compound, space group, system, theory, remark, result
H4C5N, P-62m, V on H's site, ML-DD-RSH-CAM, further charges may be stable, E(-1/0) - E_VBM 4.16 eV
GdBO3, R-3c, "B vacancy, in the growth that favours it most", ML-r2SCAN with HSE06 band edges, further charges may be stable, formation energy with the Fermi level at midgap 2.15 eV
(111) monoclinic Ca2Si2Sb3P surface, C2, -, ML-DFT-r2SCAN, -, γ_surf 0.49 J/m²
non-crystalline Te0.73Al0.27O1.032N0.556, -, -, ML-DFT-HSE06, a learned potential made the glass, estimated bandgap energy with band tails included 2.69 eV
BiSbS3, Pnma, "S on Sb's site, in the growth that favours it most", ML-r2SCAN+rVV10 with HSE06 band edges, further charges may be stable, formation energy with the Fermi level at midgap 1.04 eV
cubic Ba3Mg4Ca4, I-43m, -, ML-DFT-r2SCAN, -, plasma energy 1.94 eV
"SrHf0.5Ti0.5O3/AgNbO3 heterostructure, (001) orientation, at the in-plane lattice constant of PrScO3", -, -, an ML model of a dielectric-dependent hybrid with spin–orbit coupling, this method failed a lab check, CBM of AgNbO3 relative to SrHf0.5Ti0.5O3 -1.46 eV
Na3VO3S, R3c, -, ML-DFT-r2SCAN, -, electron effective mass 9.3 m₀
monoclinic Cs6GaSb3, P21/m, -, ML-r2SCAN+rVV10, -, K0 15.3 GPa
triclinic Sr2Cu(SeO3)3, P-1, -, ML-DFT-r2SCAN, -, E_form -1.65 eV per atom
(001) monoclinic Nb5(NH2)N8 surface, C2/m, -, ML-DFT-r2SCAN, -, γ_surf 0.40 J/m²
orthorhombic Ca2RhBi4, Amm2, -, ML-DFT-r2SCAN, -, plasma energy 3.67 eV
Mg2Ge(111) [Fm-3m]/CdSe(110) [F-43m] heterostructure, -, -, ML-r2SCAN+rVV10 with HSE06 band edges, -, VBM of Mg2Ge relative to CdSe 1.36 eV
non-crystalline Ga25As24Se45S6 (at.%), -, -, ML-r2SCAN with HSE06's shift, a learned potential made the glass; this method failed a lab check, estimated Tauc gap 1.52 eV
non-crystalline (Ga2O3)0.515(MgO)0.348(SnO2)0.136, -, -, ML-r2SCAN+rVV10, a learned potential made the glass, mass density ρm 5.00 g/cm^3
rhombohedral ZrTaCo2, R-3m, "interchange of one Zr atom and one Co atom, charge: 0", ML-DFT-r2SCAN, -, formation energy of a close antisite pair 2.14 eV
"crystalline Ti3ZrN4 on a-HfO2, with 7 O/nm² at the interface", -, -, ML-DFT-r2SCAN, a learned potential made the glass, work per unit area to separate the interface without relaxation 4.63 J/m²
"Hg0.5625Zn0.1875Cd0.25S0.75Se0.25/InP heterostructure, (110) orientation, at the in-plane lattice constant of GaSb", -, -, ML-HSE06 with spin–orbit coupling, this method failed a lab check, CBM of InP relative to Hg0.5625Zn0.1875Cd0.25S0.75Se0.25 0.50 eV
rhombohedral LaHfZn17, R3m, -, ML-DFT-r2SCAN, -, resistivity ρ at 300 K 24.4 μΩ·cm
amorphous Zr59Te27Hf14 oxide, -, -, ML-r2SCAN with HSE06's shift, a learned potential made the glass; this method failed a lab check, estimated Tauc gap 4.15 eV
(110) tetragonal ReCo8 surface, I4/mmm, -, ML-DFT-r2SCAN, -, γ_surf 2.52 J/m²
non-crystalline La0.61Sr0.39O1.066N0.159, -, -, ML-DFT-r2SCAN, a learned potential made the glass, ε(0) 21.6
monoclinic Cs4Sn2Te7, C2, "Al dopant on a Te site, growth conditions giving the lowest defect formation energy", ML-r2SCAN+rVV10 with HSE06 band edges, further charges may be stable, formation energy with the Fermi level at midgap 2.62 eV
NaInSe2(10-14) [R-3m]/Ca2GeO4(010) [Pnma] heterostructure, -, -, ML-r2SCAN+rVV10 with HSE06 band edges, -, VBM of NaInSe2 relative to Ca2GeO4 1.90 eV
amorphous Sn70In19Ni11 oxide, -, -, ML-r2SCAN+rVV10, a learned potential made the glass, mass density ρm 6.60 g/cm^3
Sc2Se3(001) [Fddd] on a SrIn2P2(10-10) [P63/mmc] substrate, -, -, ML-r2SCAN+rVV10, this method failed a lab check, ideal work of separation 0.58 J/m²
tetragonal NbFeNiAs, P-42m, -, ML-DFT-r2SCAN, without LO-TO splitting, ω_max(Γ) 263 1/cm
interface between WNi4 and O-terminated diamond(111), -, -, ML-r2SCAN with HSE06 band edges, this method failed a lab check, n-type SBH 3.69 eV
trigonal Sc21VP14S9, P-3m1, -, ML-DFT-r2SCAN, -, K0 98 GPa
(11-21) hexagonal Co5Ir surface, P-62m, -, ML-DFT-r2SCAN, -, γ_surf 2.42 J/m²
non-crystalline Ge3Te31Se66 (at.%), -, -, ML-r2SCAN+rVV10, a learned potential made the glass, energy of formation from the elements 0.07 eV per atom
(110) orthorhombic Hf2NbSn surface, Cmcm, -, ML-DFT-r2SCAN, -, vacuum work function 4.09 eV